Formula; Symmetry; Theory; Electronic permittivity
O13Ta2Ti3Zn2; P-1; ML-HSE; 4.87